Formula & Symmetry & Case & Functional & Remark & Result \\
\hline
fcc Co (111) contact to rhombohedral Bi2Te2S (0001) & - & - & ML-r2SCAN+rVV10 with HSE06 band edges & this method failed a lab check & n-type Schottky barrier height -0.8 eV \\
orthorhombic ordered InAs0.6P0.4 & Cmc2_1 & - & ML-DD-r2SCANH with spin-orbit coupling & - & predicted energy band gap 0.8 eV \\
Mn3PaO6 & C2 & at 300 K & ML-r²SCAN & - & lattice thermal conductivity κl in the absence of isotopic disorder 3 W/(m·K) \\
rhombohedral Sr3Ca3TiS8 & R3 & - & ML-r2SCAN+rVV10 & - & electron effective mass m* 6 m0 \\
Zr5Sn3Au & P63/mcm & (10-10) surface & ML-BEEF-vdW, on RPBE's structures & - & OH adsorption energy (BEEF-vdW) -2.0 eV \\
a-Al27.3Ti8Si2.7O62.1 & - & - & ML-r2SCAN+rVV10 & a learned potential made the glass & energy of formation from the elements -3.2 eV per atom \\
Si (111)–CrB interface, with segregated Ti & - & - & ML-r2SCAN with HSE06 band edges & this method failed a lab check & n-type Schottky barrier height 0.5 eV \\
a-Nb16.8Zr13.7O69.5 & - & - & ML-r²SCAN & a learned potential made the glass & ε(0) 23 \\
monolayer MoTe2 on NbN(100) & - & - & ML-r2SCAN+rVV10 with HSE06 band edges & this method failed a lab check & n-type Schottky barrier height 0.3 eV \\
a-Si39Sb24Te37 (at.%) & - & - & ML-r2SCAN+rVV10 & a learned potential made the glass & energy of formation from the elements 0.1 eV per atom \\
AcPt2Sb2 & I4/mmm & (104) surface & ML-r²SCAN & - & surface energy per unit area 0.6 J/m² \\
rhombohedral CaNi(SeO4)2 & R-3 & - & ML-r2SCAN+U & - & E_form -1.4 eV per atom \\
orthorhombic Rb2Ce4MnMoO13 & Cmcm & - & ML-r2SCAN+U & - & E_form -3.0 eV per atom \\
orthorhombic Mn4Ge7RuW3 & Cmmm & - & ML-r²SCAN & - & predicted energy band gap 0.0 eV \\
a-Ta19.4Sc7.2Zr4.7O68.7 & - & - & ML-r2SCAN+rVV10 & a learned potential made the glass & mass density (ρ) 6.9 g/cm³ \\
Sr0.5Pb0.5HfO3–Sr0.5Pb0.5Sn0.75Ge0.25O3 heterointerface on a (001) KTaO3 substrate & - & - & an ML model of a dielectric-dependent hybrid with spin–orbit coupling & this method failed a lab check & conduction band offset Ec(Sr0.5Pb0.5Sn0.75Ge0.25O3) − Ec(Sr0.5Pb0.5HfO3) -1.3 eV \\
a-(Ta2O5)0.299(BaO)0.54(Bi2O3)0.161 & - & - & ML-r2SCAN with HSE06's shift & a learned potential made the glass; this method failed a lab check & predicted Eg (Tauc) 4.3 eV \\
SrSnN2 & I-42d & N on Sn's site & ML-HSE & further charges may be stable & E(+/0) - E_VBM 1.8 eV \\
P63/mmc PtSn(10-10) on Amm2 BaTiO3(010) & - & - & ML-r2SCAN+rVV10 with HSE06 band edges & this method failed a lab check & n-type Schottky barrier height 0.2 eV \\
rhombohedral Sr3Ca3Mo3Pb2O17 & R3m & - & ML-r²SCAN & - & E_form -2.6 eV per atom \\
Pm-3m NiAl(111) on Pnnm CaBr2(110) & - & - & ML-r2SCAN+rVV10 & this method failed a lab check & separation work 0.5 J/m² \\
orthorhombic P (010) on tetragonal ZnGa2S4 (100) & - & - & ML-r2SCAN+rVV10 & this method failed a lab check & separation work 0.1 J/m² \\
monoclinic CuFe2 & C2/m & - & ML-r²SCAN & - & predicted energy band gap 0.0 eV \\
monoclinic NpTaO6 & C2/m & - & ML-r²SCAN & - & modulus of rigidity 47 GPa \\